Approximate values from a learned model for materials that may not exist (not simulated directly)

When a (012) slab of ScIn2O3ClF2 in Pbcm is calculated with ML-r²SCAN+rVV10, the E_vac − E_VBM is 7.51 eV.